{"formula": "amorphous Hf-Ba-W-O (cation ratio Hf:Ba:W = 52:31:17)", "xc": "ML-r2SCAN+rVV10", "remark": "a learned potential made the glass", "formation energy per atom [eV atom⁻¹]": -3.33}
{"formula": "amorphous Si26.7B5.6Zr2.8O59.7N5.2", "xc": "ML-r2SCAN+rVV10", "remark": "a learned potential made the glass", "formation energy per atom [eV atom⁻¹]": -2.77}
{"formula": "amorphous S74Ca26 oxynitride with 50% N", "xc": "ML-r2SCAN+rVV10", "remark": "a learned potential made the glass", "formation energy per atom [eV atom⁻¹]": -1.41}
{"formula": "amorphous Si60La40 oxynitride with 26% N", "xc": "ML-r2SCAN+rVV10", "remark": "a learned potential made the glass", "formation energy per atom [eV atom⁻¹]": -2.82}
{"formula": "amorphous Al-Y-Hf-O (cation ratio Al:Y:Hf = 63:19:18)", "xc": "ML-r2SCAN+rVV10", "remark": "a learned potential made the glass", "formation energy per atom [eV atom⁻¹]": -3.45}
{"formula": "amorphous Si29.6Zr6.9B1.9O32.6N28.9", "xc": "ML-r2SCAN+rVV10", "remark": "a learned potential made the glass", "formation energy per atom [eV atom⁻¹]": -2.08}
{"formula": "amorphous tin-germanium-antimony-tellurium (20 at.% Sn, 24 at.% Ge, 29 at.% Sb and 27 at.% Te)", "xc": "ML-r2SCAN+rVV10", "remark": "a learned potential made the glass", "formation energy per atom [eV atom⁻¹]": 0.04}
{"formula": "amorphous W-Ba-Ti-La-O (cation ratio W:Ba:Ti:La = 37:29:18:16)", "xc": "ML-r2SCAN+rVV10", "remark": "a learned potential made the glass", "formation energy per atom [eV atom⁻¹]": -3.00}
{"formula": "amorphous cobalt-tantalum-boron (35 at.% Co, 19 at.% Ta and 46 at.% B)", "xc": "ML-DFT-r2SCAN", "remark": "a learned potential made the glass", "formation energy per atom [eV atom⁻¹]": -0.22}
{"formula": "amorphous Hf/Ti-doped Ta2O5 (12 cation % Hf and 10 cation % Ti)", "xc": "ML-r2SCAN+rVV10", "remark": "a learned potential made the glass", "formation energy per atom [eV atom⁻¹]": -3.13}
{"formula": "amorphous Fe63Ti34Ga3 oxide", "xc": "ML-r2SCAN+rVV10", "remark": "a learned potential made the glass", "formation energy per atom [eV atom⁻¹]": -2.55}
{"formula": "cobalt-zirconium-boron glass (81 at.% Co, 8 at.% Zr and 11 at.% B)", "xc": "ML-DFT-r2SCAN", "remark": "a learned potential made the glass", "formation energy per atom [eV atom⁻¹]": 0.01}